Machine-learning estimates, not calculations

wurtzite GaN, 1NN complex of Sb on the Ga sublattice with substitutional Fe on the Ga site
functional: estimated HSE06
remark: shallow levels aren't counted
+2/+1 level relative to the VBM: 1.77 eV

β-Si3N4, substitutional Zn on the Si site next to Be at a site normally held by Si
functional: surrogate HSE06
remark: shallow levels aren't counted
-1/-2 charge-state transition energy above the VBM: 1.27 eV